Values estimated by a neural network (not simulated directly).

Crystal; Space group; System; Method; Remark; Result
junction between LaScO3 and La0.5Bi0.5Sc0.5Lu0.5O3 on a (001) SrZrO3 substrate; -; -; an ML model of a dielectric-dependent hybrid+SOC; this method failed a lab check; hole barrier from the first layer into the second -0.69 eV
orthorhombic Sr(OH)Br; Pnma; bromine interstitial (Br_i); ML-r2SCAN with HSE06 band edges; further charges may be stable; transition level above valence band (0/-1) 2.24 eV
orthorhombic Nb4CoPt3 (120); Pmm2; -; ML-RPBE; -; adsorption energy of H by RPBE -0.72 eV
rhombohedral Sr3CaPdO6; R-3c; pair of Ca_Sr and Sr_Ca antisite defects, charge: 0; ML-r2SCAN; -; energy to exchange two nearby atoms 0.82 eV
C7H7N2O8Pr; P-1; -; ML-r2SCAN+rVV10; -; bulk modulus 32.5 GPa
beta-W-type Nb3In; -; neutral indium vacancy (V_In), In-rich limit; ML-r2SCAN; -; formation energy 3.55 eV
Pm-3n Nb3Sn(110) on P-1 CaGe2O5(10-1); -; -; ML-r2SCAN+rVV10 with HSE06 band edges; this method failed a lab check; electron barrier 1.00 eV
orthorhombic Rb2Pd2S3; Fmmm; -; ML-r2SCAN+rVV10; -; hole mass 2.28 m_e
Os3Cu/ZrO2; -; -; ML-r2SCAN; "a learned potential made the glass; this method failed a lab check"; effective work function 4.40 eV
tetragonal Er3O4I; I4cm; -; ML-r2SCAN; without LO-TO splitting; highest zone-center phonon frequency 617 cm-1
cubic N2Zn6H; Fm-3m; -; ML-r2SCAN; -; bulk modulus 100 GPa
orthorhombic Sc2Cu3 (010); Cmcm; -; an ML model of the study of adsorption in HSE06 (starting from r2SCAN+rVV10's structures); -; adsorption energy of O by HSE06 -2.50 eV
hexagonal Dy2TlN; P63/mmc; -; ML-r2SCAN; -; shear modulus 57 GPa
orthorhombic AgPN2; P212121; -; ML-r2SCAN+rVV10; -; bulk modulus 171 GPa
bilayer Td-CuAs2; -; -; ML-r2SCAN+rVV10; this method failed a lab check; work of separation 0.405 J/m²
amorphous Sb36Si24Te40; -; -; ML-r2SCAN+D3; a learned potential made the glass; predicted gap without tail states 1.05 eV